Estimates only: a machine-learned model predicted what each named method would give, and no value below is a calculation or measurement. Some random noise has been added.

With the ML-predicted HSE functional, the E_b for neutral defects (positive = bound) for a Zn interstitial neighboring a Mo interstitial (Zn_i–Mo_i) in monoclinic ZrO2 (P2_1/c) works out to 0.3 eV.
Within the ML-predicted HSE approximation, the pairing energy (energy cost of separating the pair) for neutral pair from neutral constituents for interstitial carbon paired with a gallium atom occupying a zinc lattice site in zinc-blende ZnS (F-43m) takes the value 2.7 eV.
Applied to the nickel monoaluminide (110)/C40-structured vanadium disilicide (11-21) junction incorporating C at 9.5 atoms per nm² (remark: not checked against measurements), ML-predicted r²SCAN gives the work of separation as 1.71 J/m^2.
The predicted complex binding energy for neutral pair from neutral constituents (> 0 is attractive) for H on O's site next to interstitial H in monoclinic HfO2 (P21/c), using ML-predicted HSE, is 1.7 eV.
For a system consisting of rhodium(001) on spinel-structured magnesium gallate (001) with 1/2 ML of S between them (remark: not checked against measurements), the ML-predicted r²SCAN film-substrate work of separation (including relaxation, with the impurity remaining on the surface where it is more stable) is 0.2 J/m^2.
For the association energy (neutral defects, positive = bound) of an O atom occupying a P lattice site neighboring a F atom occupying a P lattice site in InP, ML-predicted HSE yields about 1.3 eV.
Here the segregation energy for Se on a host lattice site at the germanium(001) face beneath a layer of Lu5Si3 (relaxed from COD 7222809) (remark: an idealized interface) is given by ML-predicted r²SCAN as -3.62 eV.
In the ML-predicted r²SCAN+rVV10 description of the thallium(0001)/scheelite-structured barium tungstate (001) stack with Mn at a dose of 8.7e14 cm^-2 between the layers (remark: this method failed a lab check: a work of adhesion's change between two substrates), the relaxed separation energy per unit area is 0.5 J/m^2.
Note that the ML-predicted HSE pair binding energy for neutral pair from neutral constituents (energy cost of separating the pair) for the indium–zinc complex (In_W–Zn_i) in 2H-WSe2 (P6_3/mmc) is 1.70 eV.
The ML-predicted r²SCAN result for the interfacial segregation energy (energy at the preferred interface site, taking the semiconductor interior as zero) of Mg substituting for Si at the interface that silicon(110) forms with Hf2Ga3 (remark: an idealized interface) is about -3.60 eV.
Evaluating the association energy (neutral defects, isolated defects minus complex) for a scandium–chlorine defect pair (Sc_i–Cl_O) in tetragonal germania with ML-predicted HSE gives -0.6 eV.
[ML-predicted HSE] The complex binding energy (energy released on pairing) for neutral defects for a defect pair of a F dopant on an O site and an interstitial N atom in MgO (Fm-3m) is 4.1 eV.
The table lists the ML-predicted r²SCAN interfacial dopant segregation energy for substitutional S on the Si site at the boundary between silicon(001) and a film of barium monogermanide (remark: an idealized interface) as -2.97 eV.
